Machine-learning estimates, not calculations

Task: estimate the surrogate r2SCAN+rVV10 result for P6222 TaGe2(0001) on Fm-3m Au(111).
Answer: work of separation per unit area 2.46 J/m2